{"compound": "Al2 Sm2 Sr3 Zn26", "space_group": "R-3m", "method": "ML-DFT (r2SCAN)", "shear modulus [GPa]": 50}
{"compound": "Al1 Mn8 V3", "space_group": "P3m1", "method": "ML-DFT (r2SCAN)", "shear modulus [GPa]": 82}
{"compound": "Lu4Zr5N2O13", "space_group": "Cmcm", "method": "ML-r2SCAN+rVV10", "shear modulus [GPa]": 64}
{"compound": "Ir1 Nb1 Pt1 Ta1", "space_group": "Pmmm", "method": "ML-DFT (r2SCAN)", "shear modulus [GPa]": 126}
{"compound": "Al4 As5 In1 Te1 Zn1", "space_group": "Pmc21", "method": "ML-DFT (r2SCAN)", "shear modulus [GPa]": 36.7}
{"compound": "Ba2 Ga1 Ge1", "space_group": "Amm2", "method": "ML-DFT (r2SCAN)", "shear modulus [GPa]": 18.8}
{"compound": "Bi13 H4 Ta3", "space_group": "Amm2", "method": "ML-DFT (r2SCAN)", "shear modulus [GPa]": 12.0}
{"compound": "B1 Cr3 Hg2 Te8", "space_group": "R-3m", "method": "ML-r2SCAN+rVV10", "shear modulus [GPa]": 23.4}